{"compound": "Nb6Pd16Y7", "space_group": "Fm-3m", "method": "ML-DFT-LDA", "bulk modulus [GPa]": 159}